Predictions of a model fitted to DFT (not calculations).

1. monoclinic Ca₃Zn₃Pt₂ [No. 11]: ML-r2SCAN meta-GGA absorption of a small sphere in water (700 to 1350 nm) 6.0 μm²/μm³